ML-r²SCAN+rVV10 with HSE06 band edges predicts that K(110) bonded to LaScO<sub>3</sub>(100) has an electron barrier height of 1.42 eV. ML-r²SCAN+rVV10 with HSE06 band edges gives single-layer GeS supported on Pb(111) (remark: this method failed a lab check) an electron barrier height of 0.83 eV. ML-r2SCAN meta-GGA predicts that W5Si3 on GaSb(001) has an interfacial energy γ of 1.51 J m-2. an ML model of a learned potential predicts that melt-quenched amorphous Ga<sub>25</sub>Si<sub>13</sub>Te<sub>52</sub>S<sub>10</sub> (at.%) has a volumetric mass density of 4.50 g/cm³.